Estimates, from a fitted model

# ML-estimated atomic volume [Å³]; ML-estimated room-temperature thermal conductivity [W/(m K)]; ML-estimated bulk modulus [GPa]; ML-estimated Young modulus [GPa]; ML-estimated Hill shear modulus [GPa]
Ga2TeH2SeO9 (space group P21/m) is 11.73 1.72 52 80 30.8
MgNi6Ge6 is 13.47 20.5 142 175 66
Li2CoBr4 is 23.5 1.13 20.2 26.7 10.6
Ba3GdInSe6 is 29.8 0.64 42.7 55 21.5
CoAg2GeO4 is 13.38 1.53 96 55 20.3
ZrVS4 (space group Cmcm) is 20.0 2.96 42.5 59 24.0
Cr0.93Re0.07O2 is 9.65 9.7 222 253 100
CsNa2Si17 is 20.3 12.4 79 114 46.7
Rb2Ba3As4O12 is 18.25 1.37 40.5 52 20.5
MnH4S0.96Mo0.04N2O4 is 10.05 1.40 29.3 38.5 15.3
Pr4B2Cl5 is 24.0 5.7 50 62 24.1
MgH (magnesium monohydride) is 12.07 71 43.4 65 26.9
Sr3SbGeNCl2 is 26.7 1.01 38.4 55 22.0
LiPrMo2O8 is 13.64 2.44 77 82 31.3
Tl2CdSiSe4 is 27.1 0.440 26.9 31.1 12.4
K2ZnSi3S8 is 24.0 1.27 25.7 35.0 13.7